Ca4TiZn4SiO12 [Pbam, orthorhombic]
functional: ML-r2SCAN meta-GGA
effective mass of a hole (m*h): 1.9 mₑ

orthorhombic Sr2Si(001)/orthorhombic LaGaO3(110) stack
functional: ML-r²SCAN+rVV10
remark: this method failed a lab check
W_sep: 1.6 J/m²

A15 tungsten, La in dilute solid solution
functional: ML-r2SCAN meta-GGA
heat of solution ΔH_sol from the pure element: 5.2 eV

SnMoO5 [Pbcn], interstitial H
functional: ML-DD-RSH-CAM
remark: further charges may be stable
acceptor ionization energy (0/1-): 5.1 eV